formula	space group	case	theory	remark	result
W3Ge5	P-62m	-	ML-DFT (r2SCAN)	-	resistivity ρ at 300 K 84 μΩ-cm
zirconium(IV) oxide	P21/c	Ta_Zr center	an ML model of the study of a defect (r2SCAN, against HSE06's band edges)	further charges may be stable	E_form (mid-gap Fermi level, growth conditions favoring the defect) -1.18 eV
ML ZrS3/Au(100)	-	-	ML-r2SCAN+rVV10 with HSE06 band edges	this method failed a lab check	E_c − E_F at the interface 0.17 eV
monolayer GeS on Pt(100)	-	-	ML-r2SCAN+rVV10	-	unrelaxed separation energy per unit area 3.13 J/m²
amorphous SiO2/HfO2 with an oxide layer of 75% Te and 25% Eu	-	-	ML-DFT (r2SCAN)	a learned potential made the glass; this method failed a lab check; the HfO2 is largely crystalline	gate threshold voltage shift -0.751 V
Ni(001) deposited on β-NaFeO2-type LiGaO2(010)	-	-	ML-r2SCAN+rVV10 with HSE06 band edges	-	E_c − E_F at the interface 1.61 eV
Si44As3Te36Se17 glass	-	-	ML-hybrid DFT (HSE06)	a learned potential made the glass	estimated E_g (without band tails) 1.96 eV
Ca3TeO4F2 (001)	Amm2	-	ML-DFT (r2SCAN)	-	γ_surf 0.51 J/m²
(SiO2)0.66(CaO)0.29(ZnO)0.05 glass	-	-	ML-r2SCAN+rVV10	a learned potential made the glass	mass density (ρ) 2.69 g/cm³
potassium strontium orthovanadate (001)	P212121	-	ML-RPBE	-	E_ads(Cl) from RPBE 0.41 eV
TaVO5	Pnma	(100) surface	ML-RPBE	-	OOH adsorption energy (RPBE) 4.79 eV
LaHSe	P63/mmc	(10-10) surface	ML-DFT (r2SCAN)	-	ionization potential (IP) 5.35 eV